{"formula": "CuTe(001)/Ca4Bi2O(001) stack", "xc": "ML-r2SCAN+rVV10 with HSE06 band edges", "remark": "this method failed a lab check", "electron barrier [eV]": 1.41}
{"formula": "Na(110)/AgCl(100) stack", "xc": "ML-r2SCAN+rVV10 with HSE06 band edges", "remark": "this method failed a lab check", "electron barrier [eV]": 0.11}